Properties predicted by machine learning:

According to ML-r²SCAN+rVV10 with HSE06 band edges, the hexagonal ZnS(0001)B/Ca5P3O12F(0001) heterojunction has a valence-band offset (ZnS minus Ca5P3O12F) of 1.75 eV.
According to ML-DFT (r2SCAN), hexagonal CaCu2Ga (space group P6_3/mmc, no. 194) has a plasma energy of 6.13 eV.
According to ML-r²SCAN+rVV10, glassy (SiO2)0.63(SnO2)0.21(ZnO)0.16 (remark: a learned potential made the glass) has a modulus of elasticity of 71 GPa.
According to ML-DFT (r2SCAN), Ti2Sn3O10 (space group Immm) has a shear modulus μ of 106 GPa.
At the ML-DFT (r2SCAN) level, rhombohedral BaMgPtAl (space group R3m, no. 160) shows a shear modulus μ of 17.3 GPa.
According to ML-DFT (r2SCAN), orthorhombic PtMnRh4 (space group Pmmm, no. 47) has a bulk modulus of 236 GPa.
At the ML-DFT-PBEsol level, the (502) surface of RhGe (space group P213) shows a work function φ of 4.80 eV.
According to ML-DFT (r2SCAN), ScAu2Ni (space group Fm-3m) has a bulk resistivity at room temperature of 14.9 uOhm cm.
According to ML-r²SCAN with hybrid band edges, Zr0.7Y0.3O1.13N0.48/1L-MoS2 (remark: a learned potential made the glass; this method failed a lab check) has a conduction-band offset (Zr0.7Y0.3O1.13N0.48 minus MoS2) of 2.16 eV.
According to ML-DFT (r2SCAN), the (131) surface plane of orthorhombic Pd7Bi (space group Cmmm, no. 65) has a surface energy of 1.28 J m⁻².
At the ML-r²SCAN on a learned potential's paths level, diffusion of interstitial Ba in orthorhombic TlBa2TaNb2O10 (space group Pmma, no. 51) (ion charge: 1, path: the easiest) shows a migration energy ΔE_m of 1.75 eV.
At the ML-r²SCAN+rVV10 with HSE06 band edges level, P4/nmm NaMgAs(101) on Fm-3m Ba2MgWO6(100), fit 3 shows a valence-band offset (NaMgAs minus Ba2MgWO6) of 3.25 eV.